Approximate values from a learned model for real and hypothetical materials (not calculations)

crystal; space group; method; result
NiAs-type nickel polonide; -; ML-r2SCAN, quasi-harmonic to first order; direction-averaged linear expansion coefficient αL(300 K) computed with the r2SCAN functional 15.7 ppm/°C
Sc2V2C3; C2/m; ML-r2SCAN; αV/3 at room temperature 6.1 ppm/°C
Y2NiRh2; Immm; ML-r2SCAN+rVV10, quasi-harmonic to first order; direction-averaged linear expansion coefficient αL(300 K) computed with the r2SCAN functional 10.0 ppm/°C
Sr2TaNbC6; Cmc21; ML-r2SCAN, quasi-harmonic to first order; direction-averaged linear expansion coefficient αL(300 K) computed with the r2SCAN functional 6.4 ppm/°C
LiAsO3 (lithium metaarsenate); R3c; ML-r2SCAN; αV/3 at room temperature 12.2 ppm/°C
Ba3ScP3; Pnma; ML-r2SCAN+rVV10, quasi-harmonic to first order; direction-averaged linear expansion coefficient αL(300 K) computed with the r2SCAN functional 12.2 ppm/°C
Bi4W3O15; Ima2; ML-r2SCAN, quasi-harmonic to first order; direction-averaged linear expansion coefficient αL(300 K) computed with the r2SCAN functional 8.0 ppm/°C
Li5Y4Al6Ag5Te20; Pc; ML-r2SCAN+rVV10; αV/3 at room temperature 9.7 ppm/°C
PtBiS; Pca21; ML-r2SCAN, quasi-harmonic to first order; direction-averaged linear expansion coefficient αL(300 K) computed with the r2SCAN functional 10.4 ppm/°C
Ag2Rh3Pt3; Immm; ML-r2SCAN, quasi-harmonic to first order; direction-averaged linear expansion coefficient αL(300 K) computed with the r2SCAN functional 11.0 ppm/°C
C13H16O4S2; P21; ML-r2SCAN, quasi-harmonic to first order; direction-averaged linear expansion coefficient αL(300 K) computed with the r2SCAN functional 24.5 ppm/°C
Sc2PO; R-3m; ML-r2SCAN, quasi-harmonic to first order; direction-averaged linear expansion coefficient αL(300 K) computed with the r2SCAN functional 10.9 ppm/°C
Y2Zn6Sn6Rh; R-3m; ML-r2SCAN, quasi-harmonic to first order; direction-averaged linear expansion coefficient αL(300 K) computed with the r2SCAN functional 16.7 ppm/°C
Y2In3Ga3P20; I-42d; ML-r2SCAN; αV/3 at room temperature 7.8 ppm/°C
V2RuPt; Cmmm; ML-r2SCAN; αV/3 at room temperature 8.3 ppm/°C
K2Si4TeN2O8; Pmc21; ML-r2SCAN, quasi-harmonic to first order; direction-averaged linear expansion coefficient αL(300 K) computed with the r2SCAN functional 9.2 ppm/°C
ZrC (zirconium monocarbide); Fm-3m; ML-r2SCAN, quasi-harmonic to first order; direction-averaged linear expansion coefficient αL(300 K) computed with the r2SCAN functional 5.7 ppm/°C
Mn24GeTe5; F222; ML-r2SCAN; αV/3 at room temperature 19.6 ppm/°C
GaVO3; Pnma; ML-r2SCAN+U; αV/3 at room temperature 7.0 ppm/°C
YInSiS4; P2/c; ML-r2SCAN; αV/3 at room temperature 19.0 ppm/°C
KYGe2O6; C2/c; ML-r2SCAN, quasi-harmonic to first order; direction-averaged linear expansion coefficient αL(300 K) computed with the r2SCAN functional 7.5 ppm/°C
Na2TlFeSe4O16; P-1; ML-r2SCAN, quasi-harmonic to first order; direction-averaged linear expansion coefficient αL(300 K) computed with the r2SCAN functional 17.8 ppm/°C
Zn2GeSiN4; I-42m; ML-r2SCAN, quasi-harmonic to first order; direction-averaged linear expansion coefficient αL(300 K) computed with the r2SCAN functional 4.2 ppm/°C
Zr6CoSe7S3; Ibam; ML-r2SCAN, quasi-harmonic to first order; direction-averaged linear expansion coefficient αL(300 K) computed with the r2SCAN functional 11.7 ppm/°C